Surrogate-model predictions

- sinoite-type Si₂N₂O(110) with a Na(110) overlayer: surrogate r2SCAN+rVV10 (remark: this method failed its lab check) work of separation (WoS) 1.54 J m-2
- MoO₂(101) (P4₂/mnm)/Te₂O₅(001) (P2₁) stack: surrogate r2SCAN+rVV10 (remark: this method failed a lab check: work of separation) work of interfacial separation 1.65 J m-2
- DyCl₃(001) (Cmcm)/InGaP₂(001) (P-4m2) [zincblende (100)] stack: surrogate r2SCAN+rVV10 work of interfacial separation 0.26 J m-2
- V₂C(110) (Pbcn)/CuSe₂(010) (Pnnm) stack: surrogate r2SCAN+rVV10 work of interfacial separation 4.7 J m-2
- Im-3m Na(111) on Fm-3m PbF2(110): surrogate r2SCAN+rVV10 (remark: this method failed a lab check: work of separation) work of interfacial separation 0.71 J m-2
- Cu₂SnS₃(010) (Cc)/Zn₂V₂O₇(021) (C2/m) stack: surrogate r2SCAN+rVV10 work of interfacial separation 0.88 J m-2
- NbN(100) (Fm-3m)/CaSnO₃(100) (Pnma) stack: surrogate r2SCAN+rVV10 (remark: this method failed a lab check: work of separation) work of interfacial separation 2.21 J m-2
- LaRh₂(100) (Fd-3m)/BaNb₂O₆(021) (C222₁) stack: surrogate r2SCAN+rVV10 (remark: this method failed a lab check: work of separation) work of interfacial separation 1.5 J m-2